Approximate values from a learned model for materials that may not exist (not calculations).

Calculations on the β-(AlxGa1−x)2O3 (x = 0.125)/β-(InxGa1−x)2O3 (x = 0.25) heterojunction, strained to β-Al1.5Ga0.5O3 (001) with an ML model of a dielectric-dependent hybrid+SOC (remark: this method failed a lab check) yield an electron barrier from β-Al0.25Ga1.75O3 into β-In0.5Ga1.5O3 of -0.7 eV.

Calculations on the (102) surface of CaMg8Hg16Cd7S32 (I-42m) with ML-r²SCAN yield a surface formation energy of 0.4 J m⁻².